# Machine-learning estimates for possibly hypothetical materials (not first-principles results)

When NaSr2Br5 (space group C2/m) is calculated with ML-r2SCAN and r2SCAN+rVV10, the refractive index is 1.7.
We ran ML-HSE06 on NiSn(SbO3)2 (space group R-3) and found that its refractive index is 2.2.
When AgNiFeH6 (space group P-31c) is calculated with ML-r2SCAN+U and HSE06, the refractive index is 2.8.
We ran ML-r2SCAN, of the electrons alone, at long wavelengths on Li2AlB5O10 (space group P-6m2) and found that its refractive index is 1.56.
We ran ML-HSE06, of the electrons alone, at long wavelengths on BaGeOF4 (space group Pbcn) and found that its refractive index is 1.56.
When Sr13V12PtO36 (space group P1) is calculated with ML-r2SCAN, the refractive index is 2.9.
We ran ML-HSE06 on NaSn2O3N2H3 (space group P21/m) and found that its refractive index is 1.9.
We ran ML-HSE06 on Pb2MnF6 (space group P-3m1) and found that its refractive index is 1.8.
When NaBe2Cd6InTe10 (space group Pmn21) is calculated with ML-r2SCAN, of the electrons alone, at long wavelengths, the refractive index is 2.7.
When ZnMnO(AsO4) (space group C2/c) is calculated with ML-r2SCAN+U and HSE06, the refractive index is 2.0.
When Gd7ScCr12O48 (space group R3) is calculated with ML-HSE06, of the electrons alone, at long wavelengths, the refractive index is 1.8.
When Zn2CrWO6 (space group P21/c) is calculated with ML-HSE06, the refractive index is 2.4.
When Bi3SbTe6 (space group P21/m) is calculated with ML-r2SCAN, of the electrons alone, at long wavelengths, the refractive index is 4.5.
We ran ML-HSE06 on Li3La(BO3)2 (space group P21/c) and found that its refractive index is 1.7.
When ordered Al0.5Sc0.5N (space group R-3m) is calculated with ML-r2SCANh, of the electrons alone, at long wavelengths, the refractive index is 2.6.
When MgCdSn2As4 (space group I-4) is calculated with ML-HSE06, the refractive index is 3.3.
We ran ML-HSE06 on Sr3Co4P6O23 (space group C2/c) and found that its refractive index is 1.7.
When potassium yttrium pentafluoride (K2YF5) (space group Cmcm) is calculated with ML-r2SCAN and r2SCAN+rVV10, the refractive index is 1.41.
We ran ML-PBE0, of the electrons alone, at long wavelengths on RbZnTiOF5 (space group Imma) and found that its refractive index is 1.56.
We ran ML-r2SCAN, of the electrons alone, at long wavelengths on barium selenite (BaSeO3) (space group Cc) and found that its refractive index is 1.8.
We ran ML-r2SCAN on LiPd(BF4)F2 (space group P1) and found that its refractive index is 1.53.
When Li3Bi4H9O12 (space group Pm) is calculated with ML-r2SCAN, the refractive index is 2.0.
We ran ML-r2SCAN on cubic calcium fluoride and found that its refractive index is 1.48.
We ran ML-r2SCAN, of the electrons alone, at long wavelengths on ScTi3AgO8 (space group P-1) and found that its refractive index is 2.3.